Rough figures, taken from calculations and perturbed at random

When a P dopant on a Si site in hafnon (hafnium orthosilicate) is calculated with approximate HSE06, the E(+/-) - E_VBM is 5.68 eV.

We ran approximate HSE06 on O on N's site next to Si on Al's site in wurtzite AlN (P63mc) and found that its binding energy E_b (energy cost of separating the pair) for O(N)′ + Si(Al)• + e⁻ -> (O(N)–Si(Al))′ is 1.43 eV.

We ran approximate HSE06 on a P-on-In antisite adjacent to a Si dopant on an In site in indium(III) phosphide and found that its binding energy E_b (energy cost of separating the pair) for P(In)•• + Si(In)• -> (P(In)–Si(In))••• is -0.62 eV.

When substitutional C adjacent to substitutional P in silicon is calculated with approximate HSE06, the E(+/0) - E_VBM is 0.58 eV.

We ran approximate HSE06 on a Mg dopant on an In site adjacent to a Ti dopant on an In site in bixbyite indium(III) oxide (Ia-3, cubic) and found that its E(+/0) - E_VBM is 0.34 eV.

We ran approximate HSE06 on an Al dopant on a Zr site adjacent to a Ta dopant on a Zr site in monoclinic zirconium dioxide (P21/c, monoclinic) (remark: the host may rearrange around Al_Zr–Ta_Zr(+2); the host may rearrange around Al_Zr(+1)) and found that its binding energy E_b (energy cost of separating the pair) for Al(Zr)• + Ta(Zr)• -> (Al(Zr)–Ta(Zr))•• is -0.14 eV.

When a C dopant on an O site adjacent to an interstitial K atom in low quartz (silicon dioxide) is calculated with approximate HSE06, the E(0/-) - E_VBM is 4.21 eV.

When a Sn dopant on an In site adjacent to a native O interstitial in IGZO (P2/m, monoclinic) (an ordered alloy) is calculated with approximate HSE06 (remark: Sn_In–O_i(-1) is lower with its parts further apart), the E(+/-) - E_VBM is 3.1 eV.